Q: What does ML-r2SCAN+rVV10 with HSE06 band edges give for the Sm2O2S (0001)/GaS (0001) interface (remark: 4f levels left out)?
A: The band offset VBM(film) − VBM(substrate) is 0.5 eV.